Compound & Symmetry & System & Functional & Remark & Result \\
\hline
C$_{10}$H$_{12}$ClCuNO$_{4}$ & No. 2 & - & ML-DFT-HSE06 & - & predicted band-gap energy 3.60 eV \\
SnO$_{1.357}$N$_{0.429}$ glass & - & - & ML-r2SCAN+rVV10 & a learned potential made the glass & mass density (ρ) 6.48 g/cm3 \\
SrLuAcSn$_{2}$Se & No. 59 & - & ML-DFT (LDA) & - & bulk modulus B 60 GPa \\
Hf$_{2}$Cu/AlN(0001) stack & - & - & ML-r2SCAN with HSE06 band edges & this method failed a lab check & n-type SBH 2.92 eV \\
ZrWN$_{2}$(102) surface & No. 129 & - & ML-DFT-r2SCAN & - & ΔE_NH$_{3}$* (r2SCAN) -1.25 eV \\
SrPd$_{2}$Ge$_{2}$ & No. 139 & neutral Sr vacancy, Sr-rich & ML-DFT-r2SCAN & - & formation energy E$_{f}$ 3.67 eV \\
(SiO$_{2}$)$_{0.839}$(SrO)$_{0.124}$(Al$_{2}$O$_{3}$)$_{0.036}$ glass & - & - & ML-DFT-r2SCAN & a learned potential made the glass & predicted bandgap energy with band tails included 4.50 eV \\
cubic Bi$_{4}$Si$_{3}$O$_{12}$(110)/rhombohedral Fe$_{2}$O$_{3}$(10$\bar{1}$1) heterointerface & - & - & ML-r2SCAN+rVV10 with HSE06 band edges & - & valence band lineup (Bi$_{4}$Si$_{3}$O$_{12}$ measured from Fe$_{2}$O$_{3}$) -0.34 eV \\
junction between In$_{0.25}$Al$_{0.125}$Ga$_{0.625}$N and In$_{0.3125}$Al$_{0.6875}$N, coherently strained to (10$\bar{1}$0)-oriented GaN & - & - & ML-HSE06+SOC & this method failed a lab check & conduction band lineup (In$_{0.3125}$Al$_{0.6875}$N measured from In$_{0.25}$Al$_{0.125}$Ga$_{0.625}$N) 0.29 eV \\
tetragonal PbTiO$_{3}$(100)/cubic PbS(100) heterointerface & - & - & ML-r2SCAN+rVV10 with HSE06 band edges & - & valence band lineup (PbTiO$_{3}$ measured from PbS) -1.66 eV \\
BaTiAs$_{2}$ & No. 166 & - & ML-DFT-r2SCAN & - & E$_{f}$ -1.10 eV per atom \\
(SiO$_{2}$)$_{0.805}$(Y$_{2}$O$_{3}$)$_{0.092}$(In$_{2}$O$_{3}$)$_{0.057}$(BaO)$_{0.046}$ glass & - & - & ML-r2SCAN+rVV10 & a learned potential made the glass & mass density (ρ) 3.33 g/cm3 \\
hexagonal HfB$_{2}$(0001)/orthorhombic Sr$_{3}$Sn$_{2}$O$_{7}$(100) interface & - & - & ML-r2SCAN+rVV10 & this method failed a lab check & ideal work of separation 1.82 J/m^2 \\
BaSrK$_{2}$Se$_{2}$F$_{2}$ & No. 99 & - & ML-DFT-r2SCAN & - & hole effective mass 1.58 mₑ \\
SrBe$_{2}$P$_{2}$ & No. 164 & - & ML-DFT-r2SCAN & - & shear modulus of elasticity 59 GPa \\
C9H14AgN5S3 & P63/m & - & ML-DFT-r2SCAN & - & optical dielectric constant 3.08 \\